- BiPd2La (P63/mmc): ML-r2SCAN meta-GGA ΔE_f -0.8 eV/atom
- Li2Mg2S3O12 (Pbcn), Cl-for-O substitution, in the growth that favours it most: ML-r2SCAN with HSE06 band edges (remark: further charges may be stable) formation energy with the Fermi level at midgap 2.2 eV
- Pt2NiCa2 (P4/mmm): ML-r2SCAN meta-GGA estimated E_g 0.0 eV
- PaBa4Sb2 (P42/mnm), (211) surface: an ML model of the study of adsorption in HSE06 (starting from r2SCAN's structures) E_ads of CO (HSE06) -2.2 eV
- Ca2ZnO3 (C2/c), Zn migration by the vacancy mechanism, charge: 2, path: the easiest: ML-HSE06 on a learned potential's paths diffusion energy barrier 2.0 eV
- Ta3Sr4O10(001) slab (I4/mmm): ML-r2SCAN meta-GGA surface energy γ 0.8 J m-2
- Hf3GeO8 (I-42m), Br-for-O substitution, in the growth that favours it most: ML-r2SCAN with HSE06 band edges (remark: further charges may be stable) formation energy with the Fermi level at midgap 3.2 eV
- CdCu2SiSeO3 (Cm), Li-for-Cd substitution: ML-r2SCAN with HSE06 band edges (remark: further charges may be stable) transition level ε(0/-1) measured from the VBM 0.3 eV
- Na2Mg(SeO4)2·2H2O (P-1): ML-HSE06 hybrid DFT estimated E_g 5.9 eV
- Sr3Cl2F4 (Amm2): ML-r2SCAN meta-GGA r2SCAN electronic dielectric constant 2.6
- La3Cu4Si4 (Immm), (011) surface: ML-r2SCAN meta-GGA E_vac − E_F 3.1 eV
- Ru4Mo3SnGa18 (Pm): ML-r2SCAN meta-GGA estimated E_g 0.0 eV
- Ir(111)/monolayer Bi2Se3 junction: ML-r2SCAN+rVV10 unrelaxed work of adhesion 1.3 J m-2
- C6H14N8O10S (Ama2), S–C exchange defect, charge: 0: ML-r2SCAN meta-GGA E_f (close antisite pair) 1.2 eV
- GaN(10-10) contacted by MoPt2Si3: ML-r2SCAN with HSE06 band edges (remark: this method failed a lab check) electron injection barrier 0.8 eV
- GdAl3(InO3)4 (R32): ML-r2SCAN meta-GGA (remark: without LO-TO splitting) highest optical phonon frequency at Γ 734 cm⁻¹